compound & symmetry & system & theory & remark & result \\
\hline
interface of Al$_{0.875}$Ga$_{0.125}$As with ZnS, strained to ZnS$_{0.875}$Te$_{0.125}$ (001) & - & - & ML-HSE06 + spin-orbit coupling & this method failed a lab check & electron barrier from the first layer into the second 0.22 eV \\
β-Al1.25In0.5Ga0.25O3/β-Al1.5Ga0.5O3 on β-Al1.25In0.25Ga0.5O3(−201) & - & - & an ML model of a dielectric-dependent hybrid + spin-orbit coupling & this method failed a lab check & hole barrier from the first layer into the second 0.55 eV \\
ZrSnS$_2$ & R$\bar{3}$m & S vacancy (Vac$_{S}$) diffusion, path: the easiest & ML-r²SCAN on a learned potential's paths & - & migration barrier 1.19 eV \\
interface between Fe (110) and O-terminated PtCoO$_2$ (0001) & - & - & ML-r²SCAN+rVV10 & this method failed a lab check & work of separation 4.09 J/m² \\
Gd$_4$Ta$_3$Pd$_2$ (40$\bar{1}$) & C2/m & - & ML-r2SCAN meta-GGA & - & work function 3.36 eV \\
Pt & Fm$\bar{3}$m & single silicon impurity atom & ML-r2SCAN meta-GGA & - & heat of solution from its element -1.40 eV \\
InP (110)/BaMoO$_4$ (001) & - & - & ML-r²SCAN+rVV10 with HSE06 band edges & - & valence offset (film less substrate) 3.39 eV \\
Cu$_2$CdTiTe$_4$ & P2$_1$ & - & ML-r²SCAN and r²SCAN+rVV10 & - & electronic permittivity 11.5 \\
TiCo$_2$H$_6$ & Immm & - & ML-r2SCAN meta-GGA & - & plasma frequency 2.16 eV \\
K3PuFe4Se10 & Cmce & (001) surface, from the bulk band edges & ML-HSE06 hybrid DFT & - & ionization potential 5.57 eV \\
amorphous aluminum silicon germanium oxide (Si/(Al+Si+Ge) = 0.36, Ge/(Al+Si+Ge) = 0.18) & - & - & ML-r²SCAN with HSE06's shift & a learned potential made the glass; this method failed a lab check & estimated Tauc gap 5.25 eV \\
amorphous Hf49Al21Si16Lu14 oxide & - & - & ML-r2SCAN meta-GGA & a learned potential made the glass & static dielectric constant 13.3 \\
Ti$_4$C$_3$As (0001) & R$\bar{3}$m & - & an ML model of the study of adsorption in HSE06 (starting from r²SCAN's structures) & - & adsorption energy of OH by HSE06 -1.48 eV \\
Ac$_6$Sm$_2$Ag$_2$Te$_7$Se$_6$ & P$\bar{3}$m1 & - & ML-r²SCAN+rVV10 & without LO-TO splitting & highest zone-center phonon frequency 174 cm⁻¹ \\
C19H11Cl2MnSb3 & P-1 & - & ML-r²SCAN+rVV10 & - & mean electron effective mass 1.78 electron masses \\
CaY2Te4 & P2/m & (010) surface & ML-r2SCAN meta-GGA & - & ionization potential 5.17 eV \\
P18H16Ir4S2 & P21/c & - & ML-HSE06+D3 & - & formation energy -0.24 eV per atom \\
BaS (100)/B (10$\bar{1}$1) junction, lattice match 2 & - & - & ML-r²SCAN+rVV10 & this method failed a lab check & work of separation 1.43 J/m² \\
interface of In$_{0.0625}$Al$_{0.625}$Ga$_{0.3125}$As with In$_{0.5625}$Al$_{0.1875}$Ga$_{0.25}$As, strained to InP (110) & - & - & ML-HSE06 + spin-orbit coupling & this method failed a lab check & electron barrier from the first layer into the second -0.45 eV \\
Li$_2$SnGeS$_4$ & Cm & - & ML-r²SCAN+rVV10 & - & hole mass 0.77 m_e \\
amorphous Si83Zr17 oxynitride with 35% N & - & - & ML-r²SCAN with HSE06's shift & a learned potential made the glass; this method failed a lab check & estimated Tauc gap 4.01 eV \\
ScB$_{12}$/Ge (110) stack & - & - & ML-r²SCAN with HSE06 band edges & this method failed a lab check & electron barrier 0.44 eV \\
CaTiO3 & R-3 & F on O's site, in the growth that favours it most & ML-r²SCAN with HSE06 band edges & further charges may be stable & formation energy with Fermi level in mid gap -1.04 eV \\
Pr$_2$O$_2$S (0001)/NdGa$_2$ (10$\bar{1}$1) junction, lattice match 3 & - & - & ML-r²SCAN+rVV10 & this method failed a lab check & work of separation 1.13 J/m² \\